Surrogate-model predictions

{"compound": "germanium-I", "system": "substitutional manganese impurity adjacent to a substitutional selenium impurity", "method": "estimated HSE06", "pairing energy (Mn_Ge^- + Se_Ge^2+ ⇌ (Mn_Ge-Se_Ge)^+, positive = bound) [eV]": 1.29}
{"compound": "low quartz (silicon(IV) oxide)", "system": "gallium dopant on a silicon site adjacent to a beryllium interstitial defect", "method": "ML-HSE06", "pairing energy (Ga_Si^- + Be_i^0 ⇌ (Ga_Si-Be_i)^-, positive = bound) [eV]": 0.59}